Learned estimates of DFT results for known or invented materials (not calculations)

Calculations on the Ca-Y-Ga-Pd compound Ca₂YGa₇Pd₂ in C2/m, #12 with ML-PBEsol yield a shear modulus μ of 41.7 GPa.